Surrogate-model predictions for possibly hypothetical materials (not first-principles results)

Compound; Symmetry; Case; Theory; Remark; Result
film of TiW on a-ZrO2; -; -; ML-r2SCAN; "a learned potential made the glass; this method failed a lab check"; effective work function of the metal on the dielectric 3.8 eV
orthorhombic Zn2GeO4 (zinc orthogermanate); Imma, no. 74; (011) surface; ML-r2SCAN; -; IP 5.5 eV
CaNiRhGe2; I-4m2; -; ML-r2SCAN; -; E_f -0.7 eV atom⁻¹
cubic MnNi6Ge; Fm-3m, no. 225; -; ML-r2SCAN; -; shear modulus 94 GPa
SnO2-TeO2-SiO2 glass (molar ratio 44:29:27); -; -; ML-r2SCAN; a learned potential made the glass; ε_s 12
orthorhombic Pb12S8I7Br; Pnma, no. 62; -; ML-r²SCAN+rVV10; -; effective mass of holes 1.3 m₀
cubic TiN(100) on trigonal Cs2PtC2(10-10); -; -; ML-r²SCAN+rVV10 with HSE06 band edges; this method failed a lab check; electron injection barrier 1.4 eV
orthorhombic Ni2Pt3; Immm, no. 71; -; ML-r2SCAN; -; intraband plasma frequency 5.9 eV
rhombohedral CsTmS2; R-3m, no. 166; P_S defect, under the most favorable growth conditions for the defect; ML-r²SCAN+rVV10 with HSE06 band edges; further charges may be stable; E_form (E_F at midgap) 1.5 eV
monoclinic Fe7BN8; Cm, no. 8; V_Fe^0 defect, μ_Fe at the Fe-rich limit; ML-r2SCAN; -; defect formation enthalpy ΔH_f 2.9 eV
trigonal Rb2LiAlH6; P-3m1, no. 164; (10-11) surface; ML-r2SCAN; -; IP 3.9 eV
Cu5Ga; C2/m; (20-3) surface; ML-r2SCAN; -; electron work function 4.7 eV
ScAuSe3; C2/m; -; ML-r²SCAN+U; -; bulk modulus K 35 GPa
BiSiSe2; R-3m; -; ML-HSE06; -; predicted band-gap energy 0.0 eV
Ge0.72Ta0.16La0.12O1.42N0.4 glass; -; -; ML-r2SCAN; a learned potential made the glass; predicted bandgap with tail states 2.9 eV
tetragonal LaPd4Te2; P42/mnm, no. 136; -; ML-r2SCAN; -; shear modulus 30 GPa